Surrogate-model predictions for known or invented materials (not simulated directly):

With ML-DFT (r2SCAN), we obtain for Se in Ag at 600 K a segregation free energy at grain boundaries (ΔF_seg) of -0.3 eV.